Learned estimates of DFT results for materials that may not exist (not first-principles results)

Crystal	Theory	Remark	Work of interfacial separation per unit area [J/m2]
scandium trialuminide (111) bonded to titanium monoboride (210)	ML-r²SCAN+rVV10	this method failed a lab check	3.10